According to ML-r2SCAN+rVV10 with HSE06 band edges, Pm-3n V3Si(110) on I-4 InPS4(100) (remark: this method failed a lab check) has a Schottky barrier Φn of 1.72 eV. At the ML-r2SCAN+rVV10 with HSE06 band edges level, Fm-3m LaBi(100) on F-43m ZnSe(111)A, fit 3 (remark: this method failed a lab check) shows a Schottky barrier Φn of 0.91 eV. According to ML-r2SCAN+rVV10 with HSE06 band edges, a cubic ScAl₃ (100) contact on tetragonal WO₃ (001) (remark: this method failed a lab check) has a Schottky barrier Φn of -0.97 eV. At the ML-r2SCAN+rVV10 with HSE06 band edges level, C2/c Cu6Sn5(001) on Pbcn AlTaO4(010) (remark: this method failed a lab check) shows a Schottky barrier Φn of 1.22 eV. According to ML-r2SCAN+rVV10 with HSE06 band edges, Pm-3m HoRh(110) on Pmc21 AlInN2(010) [wurtzite (10-10)] (remark: this method failed a lab check; 4f levels left out) has a Schottky barrier Φn of 0.56 eV. According to ML-r2SCAN+rVV10 with HSE06 band edges, a cubic SrPd₂ (110) contact on orthorhombic perovskite LaCrO₃ (001) (remark: this method failed a lab check) has a Schottky barrier Φn of 2.04 eV. According to ML-r2SCAN+rVV10 with HSE06 band edges, P4/mmm TiAl(110) on Cccm SrGa2Te4(110), fit 2 (remark: this method failed a lab check) has a Schottky barrier Φn of 0.00 eV. According to ML-r2SCAN+rVV10 with HSE06 band edges, I41md TaP(101) on R-3m Sr3P2O8(01-12) (remark: this method failed a lab check) has a Schottky barrier Φn of 3.24 eV. According to ML-r2SCAN+rVV10 with HSE06 band edges, a NaCl-type TbAs (100) contact on palmierite-type Ba₃V₂O₈ (011̄2) (remark: this method failed a lab check; 4f levels left out) has a Schottky barrier Φn of 0.94 eV. At the ML-r2SCAN+rVV10 with HSE06 band edges level, a tetragonal NbP (001) contact on hexagonal SrAgP (0001) (remark: this method failed a lab check) shows a Schottky barrier Φn of 0.85 eV. According to ML-r2SCAN+rVV10 with HSE06 band edges, an orthorhombic VB (010) contact on α-BaCu₂Se₂ (001) (remark: this method failed a lab check) has a Schottky barrier Φn of 0.84 eV. According to ML-r2SCAN+rVV10 with HSE06 band edges, Fm-3m LaSb(100) on P4/nmm BiOF(001) (remark: this method failed a lab check) has a Schottky barrier Φn of 0.24 eV. According to ML-r2SCAN+rVV10 with HSE06 band edges, a D03 LaMg₃ (100) contact on orthorhombic ZrGeTe₄ (010) (remark: this method failed a lab check) has a Schottky barrier Φn of 0.22 eV. According to ML-r2SCAN+rVV10 with HSE06 band edges, a D019 Ti₃Al (101̄0) contact on orthorhombic Bi₂TeO₆ (010) (remark: this method failed a lab check) has a Schottky barrier Φn of 0.22 eV. At the ML-r2SCAN+rVV10 with HSE06 band edges level, a hexagonal La (0001) contact on tetragonal ZnSiAs₂ (101) (remark: this method failed a lab check) shows a Schottky barrier Φn of 0.82 eV. At the ML-r2SCAN+rVV10 with HSE06 band edges level, Pm-3m ScPt3(110) on P42/nmc ZrO2(001) (remark: this method failed a lab check) shows a Schottky barrier Φn of 1.50 eV. According to ML-r2SCAN+rVV10 with HSE06 band edges, a CrB-type NiB (010) contact on orthorhombic AgCuS (100) (remark: this method failed a lab check) has a Schottky barrier Φn of 0.75 eV. At the ML-r2SCAN+rVV10 with HSE06 band edges level, a tetragonal Hf₅Te₄ (100) contact on hexagonal MoTe₂ (0001) (remark: this method failed a lab check) shows a Schottky barrier Φn of 0.23 eV. According to ML-r2SCAN+rVV10 with HSE06 band edges, a trigonal Sc₂C (0001) contact on cubic Si (111) (remark: this method failed a lab check) has a Schottky barrier Φn of 0.38 eV. According to ML-r2SCAN+rVV10 with HSE06 band edges, a cubic ScSb (100) contact on rhombohedral TlBiTe₂ (0001) (remark: this method failed a lab check) has a Schottky barrier Φn of -0.11 eV. According to ML-r2SCAN+rVV10 with HSE06 band edges, a hexagonal Ti₂InN (0001) contact on orthorhombic AlGaN₂ (010) [wurtzite (10-10)] (remark: this method failed a lab check) has a Schottky barrier Φn of 1.64 eV. According to ML-r2SCAN+rVV10 with HSE06 band edges, R-3m Bi(0001) on P-4m2 HgCdTe2(100) [zincblende (110)] (remark: this method failed a lab check) has a Schottky barrier Φn of -0.16 eV. According to ML-r2SCAN+rVV10 with HSE06 band edges, Pm-3m FeCo(110) on Pnma GeS(100) (remark: this method failed a lab check) has a Schottky barrier Φn of 0.70 eV. At the ML-r2SCAN+rVV10 with HSE06 band edges level, a CuAu-type NbIr (110) contact on tetragonal AlInAs₂ (100) [zincblende (110)] (remark: this method failed a lab check) shows a Schottky barrier Φn of 0.49 eV.